Sn₃Ni₂₆Ti₁₂Y₆B₁₀Te₃ (I4mm) / ML-r2SCAN / plasma frequency ω_p 2.00 eV
CaLa3Zn2 (Cmcm) / ML-r2SCAN / plasma frequency ω_p 2.17 eV
Y3Rh4In (Cm) / ML-r2SCAN / plasma frequency ω_p 2.96 eV
Al₂Pd₃Mg (P4/mmm) / ML-r2SCAN / plasma frequency ω_p 7.22 eV
PtNiAl₃Y₂ (I4/m) / ML-r2SCAN / plasma frequency ω_p 3.29 eV
HfTiPt6 (Pmm2) / ML-r2SCAN / plasma frequency ω_p 2.99 eV
FeGeAsO (Pmc2₁) / ML-r2SCAN / plasma frequency ω_p 2.03 eV
Cr₅Pt₂La₅ (C2/m) / ML-r2SCAN / plasma frequency ω_p 1.79 eV
Sc₆CS₅ (C2/m) / ML-r²SCAN+rVV10 / plasma frequency ω_p 4.09 eV
CrMn2Pd (Cmce) / ML-r2SCAN / plasma frequency ω_p 3.50 eV
GaNbMn₂ (P4/mmm) / ML-r2SCAN / plasma frequency ω_p 4.25 eV
Al₉Ni₂Mg (I4₁/amd) / ML-r2SCAN / plasma frequency ω_p 3.79 eV
Ca9Al6Pt22Rh (R-3m) / ML-r²SCAN, from the Fermi surface / average Drude plasma frequency 2.79 eV
Ga₂Ir₂Gd (P4/nmm) / ML-r2SCAN / plasma frequency ω_p 3.88 eV
Y3Au2Al (P4/mmm) / ML-r2SCAN / plasma frequency ω_p 3.99 eV
RhCr₂C (R3m) / ML-r2SCAN / unscreened plasma frequency ω_p from the r²SCAN functional 3.32 eV